Rough figures, taken from calculations and perturbed at random.

When a S-on-N substitution complexed with a C-on-Ga substitution in wurtzite GaN (remark: the host may rearrange around C_Ga–S_N(0)) is treated with approximate HSE06, the association energy for neutral defects (energy released on pairing) is about 1.4 eV.
For a N-on-O substitution complexed with a N-on-O substitution in monoclinic ZrO2, the association energy for neutral defects (energy released on pairing) expected from approximate HSE06 is about 1.7 eV.
For a system consisting of a Ti-on-Zr substitution in monoclinic ZrO2 (P21/c) (remark: the host may rearrange around Ti_Zr(+2)), the approximate PBE0 charge-state transition level (2+/+) referenced to the VBM is about 0.7 eV.
In this work, the E_seg (from bulk Si) for substitutional Sb on Ge or Si sites at the Si0.5Ge0.5/Si(111) interface (impurity sheet density 0.65×10¹⁴ cm⁻²) (remark: the alloy is an ordered stand-in) at the approximate r2SCAN level is 0.04 eV.
The short answer is that the approximate HSE06 association energy for N_O^- + V_O^2- -> (N_O-V_O)^3- (energy released on pairing) for an O-site vacancy complexed with a N-on-O substitution in hexagonal La2O3 (P-3m1) (remark: a level of N_O–v_O may be missing) is -0.21 eV.
Here the segregation energy with respect to a bulk site for P for Si in the film (site 9, with 6 Ti and 3 Si as neighbours) at a contact of amorphous Ti0.50Si0.50 on Si, sample 1 is given by approximate HSE06 (VASP, unrelaxed, k points: 2) as about -1.01 eV.
Applied to N on O's site in HfO2 (Pca21), approximate PBE0 gives the charge-state transition level (3+/2+) referenced to the VBM as 1.69 eV.
The approximate r2SCAN+rVV10 with HSE06 band edges functional places the valence band offset E_v(PtSe2) − E_v(AlOCl) for the AlOCl/PtSe2 vdW heterojunction (remark: this method failed a lab check: barrier for holes) at 2.79 eV.
Estimated lowest energy found at a separation of 4.24 Å relative to the nearest-neighbor pair (charge state +4) for an O-site vacancy complexed with an O-site vacancy in cubic Y2O3 (approximate r2SCAN): about -0.4 eV.
For the charge-state transition level (+/0) referenced to the VBM of an Y-on-Zr substitution complexed with a La-on-Zr substitution in monoclinic HfZrO4 (Pc, ordered alloy structure) (remark: the host may rearrange around La_Zr–Y_Zr(+1)), approximate HSE06 yields about 0.93 eV.
Approximate HSE06 | Be on Ga's site next to Zn on Ga's site in β-Ga2O3 (C2/m) | association energy for neutral defects (energy released on pairing) | about 0.59 eV
Estimated migration barrier E_m in the [0 0 1] direction for Mo diffusing interstitially in trigonal GeO2 (P3121, α-quartz, q = +2, unpaired electrons: 2) (approximate r2SCAN): 0.94 eV.
For Mn diffusing interstitially in monoclinic HfO2 (P21/c, monoclinic, q = +2, unpaired electrons: 3) (remark: If the spin changes on the way, to 5 unpaired electrons, the barrier in r2SCAN could be as low as 2.97 eV; If the spin changes on the way, to 5 unpaired electrons, the barrier in HSE06 could be as low as 2.69 eV), the migration barrier E_m in the [1 0 1] direction expected from approximate HSE06 is 3.28 eV.
Next is a crystalline Os gate electrode on a-HfO2 (remark: a learned potential made the glass), where approximate r2SCAN puts the ideal work of separation with unrelaxed surfaces at 0.9 J m⁻².
For the charge-state transition level (2+/+) referenced to the VBM of a N-on-O substitution complexed with a N-on-O substitution in rhombohedral LaAlO3, approximate PBE0 yields 2.61 eV.
